a cubic Cu3NbS4 (110)/cubic InP (110) junction was studied in ML-r2SCAN+rVV10 with HSE06 band edges, where its valence-band edge of Cu3NbS4 above that of InP equals -0.29 eV.
Within ML-r2SCAN+rVV10 with HSE06 band edges, Fd-3m C(110) on P42/mnm SnO2(100) is found to have a valence-band edge of C above that of SnO2 of 1.78 eV.
Within ML-r2SCAN+rVV10 with HSE06 band edges, a monoclinic MgWO4 (110)/tetragonal BaTe2 (112) junction is found to have a valence-band edge of MgWO4 above that of BaTe2 of -4.14 eV.
an orthorhombic FeAs2 (010)/cubic AlAs (110) junction was studied in ML-r2SCAN+rVV10 with HSE06 band edges, where its valence-band edge of FeAs2 above that of AlAs equals -0.02 eV.
Within ML-r2SCAN+rVV10 with HSE06 band edges, a tetragonal BiOI (001)/tetragonal CdZnTe2 (100) [zincblende (110)] junction is found to have a valence-band edge of BiOI above that of CdZnTe2 of -1.70 eV.
a hexagonal MoS2 (0001)/hexagonal LiNbO2 (0001) junction was studied in ML-r2SCAN+rVV10 with HSE06 band edges, where its valence-band edge of MoS2 above that of LiNbO2 equals -1.04 eV.
an orthorhombic SrCaSn (100)/cubic Gd2Ti2O7 (100) junction was studied in ML-r2SCAN+rVV10 with HSE06 band edges (remark: 4f levels left out), where its valence-band edge of SrCaSn above that of Gd2Ti2O7 equals 3.94 eV.
Within ML-r2SCAN+rVV10 with HSE06 band edges, an orthorhombic AlGaN2 (100) [wurtzite (11-20)]/orthorhombic CoAsS (010) junction is found to have a valence-band edge of AlGaN2 above that of CoAsS of -1.09 eV.
Within ML-r2SCAN+rVV10 with HSE06 band edges, P-3m1 MgCl2(0001) on I4/mmm Ca4Sb2O(001), fit 2 is found to have a valence-band edge of MgCl2 above that of Ca4Sb2O of -5.48 eV.
Cmc21 Rb2S3(110) on Pnma LaFeO3(100) was studied in ML-r2SCAN+rVV10 with HSE06 band edges, where its valence-band edge of Rb2S3 above that of LaFeO3 equals 1.20 eV.
an orthorhombic SrSi6N8 (010)/trigonal Mg4Nb2O9 (0001) junction was studied in ML-r2SCAN+rVV10 with HSE06 band edges, where its valence-band edge of SrSi6N8 above that of Mg4Nb2O9 equals 1.28 eV.
Within ML-r2SCAN+rVV10 with HSE06 band edges, I4/mmm Ba4Sb2O(001) on Fd-3m Ge(100) is found to have a valence-band edge of Ba4Sb2O above that of Ge of -0.56 eV.
Within ML-r2SCAN+rVV10 with HSE06 band edges, a cubic SnTe (111)/orthorhombic GeSe (100) junction is found to have a valence-band edge of SnTe above that of GeSe of 0.92 eV.
Within ML-r2SCAN+rVV10 with HSE06 band edges, a tetragonal AgAlSe2 (101)/cubic AlP (100) junction, fit 2 is found to have a valence-band edge of AgAlSe2 above that of AlP of 0.01 eV.
a hexagonal WSe2 (0001)/trigonal AlPO4 (10-10) junction was studied in ML-r2SCAN+rVV10 with HSE06 band edges, where its valence-band edge of WSe2 above that of AlPO4 equals 5.52 eV.
Within ML-r2SCAN+rVV10 with HSE06 band edges, Pm-3m BaSnO3(100) on I-42d CuAlTe2(110) is found to have a valence-band edge of BaSnO3 above that of CuAlTe2 of -2.55 eV.
P4/nmm BiOBr(001) on P4/nmm LaOF(100), fit 2 was studied in ML-r2SCAN+rVV10 with HSE06 band edges, where its valence-band edge of BiOBr above that of LaOF equals -1.75 eV.
an orthorhombic SrZnO2 (001)/trigonal MgO2H2 (0001) junction was studied in ML-r2SCAN+rVV10 with HSE06 band edges, where its valence-band edge of SrZnO2 above that of MgO2H2 equals 1.01 eV.
Within ML-r2SCAN+rVV10 with HSE06 band edges, P-4m2 Ga2AsP(100) [zincblende (110)] on Pm-3m KZnF3(110), fit 2 is found to have a valence-band edge of Ga2AsP above that of KZnF3 of 4.19 eV.
P-3m1 ThCu2P2(0001) on Fd-3m Ge(110), fit 2 was studied in ML-r2SCAN+rVV10 with HSE06 band edges, where its valence-band edge of ThCu2P2 above that of Ge equals -0.26 eV.
Within ML-r2SCAN+rVV10 with HSE06 band edges, a hexagonal WS2 (0001)/tetragonal In2S3 (001) junction is found to have a valence-band edge of WS2 above that of In2S3 of 0.96 eV.
Within ML-r2SCAN+rVV10 with HSE06 band edges, a trigonal MgO2H2 (0001)/cubic BN (111)B junction, fit 2 is found to have a valence-band edge of MgO2H2 above that of BN of -3.58 eV.
Within ML-r2SCAN+rVV10 with HSE06 band edges, an orthorhombic FeSe2 (010)/rhombohedral YOF (0001) junction is found to have a valence-band edge of FeSe2 above that of YOF of 2.59 eV.
an orthorhombic MgGeN2 (100)/trigonal La2O3 (0001) junction was studied in ML-r2SCAN+rVV10 with HSE06 band edges, where its valence-band edge of MgGeN2 above that of La2O3 equals 0.98 eV.
Within ML-r2SCAN+rVV10 with HSE06 band edges, a hexagonal K3Bi (0001)/tetragonal CaMoO4 (001) junction, fit 3 is found to have a valence-band edge of K3Bi above that of CaMoO4 of 4.59 eV.
Within ML-r2SCAN+rVV10 with HSE06 band edges, a cubic CsCl (100)/orthorhombic BaCu2S2 (100) junction is found to have a valence-band edge of CsCl above that of BaCu2S2 of -3.49 eV.
Within ML-r2SCAN+rVV10 with HSE06 band edges, a hexagonal MoSe2 (0001)/orthorhombic ZrGeTe4 (010) junction is found to have a valence-band edge of MoSe2 above that of ZrGeTe4 of -0.54 eV.
Within ML-r2SCAN+rVV10 with HSE06 band edges, an orthorhombic Ba5Sb4 (001)/cubic PbPo (100) junction is found to have a valence-band edge of Ba5Sb4 above that of PbPo of 0.39 eV.
Within ML-r2SCAN+rVV10 with HSE06 band edges, a cubic CdSe (100)/orthorhombic PbZrO3 (011) junction is found to have a valence-band edge of CdSe above that of PbZrO3 of 0.83 eV.
Within ML-r2SCAN+rVV10 with HSE06 band edges, an orthorhombic PrScO3 (100)/cubic Ge (111) junction, fit 2 (remark: 4f levels left out) is found to have a valence-band edge of PrScO3 above that of Ge of -3.75 eV.
a tetragonal BaSrTi2O6 (100) [perovskite (110)]/orthorhombic CdP2 (110) junction, fit 3 was studied in ML-r2SCAN+rVV10 with HSE06 band edges, where its valence-band edge of BaSrTi2O6 above that of CdP2 equals -2.54 eV.
a cubic CdTe (110)/monoclinic As2Te3 (100) junction was studied in ML-r2SCAN+rVV10 with HSE06 band edges, where its valence-band edge of CdTe above that of As2Te3 equals -0.27 eV.